{"formula": "Co4Ru", "sg": "I4/m", "case": "(121) surface", "xc": "ML-r2SCAN+rVV10", "vacuum work function [eV]": 5.10}
{"formula": "Hf4BN3", "sg": "Cmcm", "case": "(101) surface", "xc": "ML-r2SCAN+rVV10", "vacuum work function [eV]": 2.73}